Machine-learning estimates, not calculations

{"formula": "hexagonal BaAgP(10-12) deposited on tetragonal InPS4(100)", "xc": "surrogate r²SCAN+rVV10", "ideal work of separation (W_sep) [J m-2]": 0.9}
{"formula": "rhombohedral Bi3Se4(0001) deposited on rhombohedral RbDyS2(11-20)", "xc": "surrogate r²SCAN+rVV10", "remark": "this method failed a lab check: work of separation", "ideal work of separation (W_sep) [J m-2]": 0.41}